ScTaO4 in contact with InP
functional: ML-r²SCAN with hybrid band edges
remark: a learned potential made the glass; this method failed a lab check
electron injection barrier: 2.25 eV

amorphous Al0.9Ca0.1O0.88N0.38 on GaN
functional: ML-r²SCAN with hybrid band edges
remark: a learned potential made the glass; this method failed a lab check
electron injection barrier: 1.90 eV

Hf0.6Ta0.4O2.2 in contact with InP
functional: ML-r²SCAN with hybrid band edges
remark: a learned potential made the glass; this method failed a lab check
electron injection barrier: 2.27 eV

amorphous Hf0.7Nd0.3O1.85 on GaN
functional: ML-r²SCAN with hybrid band edges
remark: a learned potential made the glass; this method failed a lab check; 4f levels left out
electron injection barrier: 1.79 eV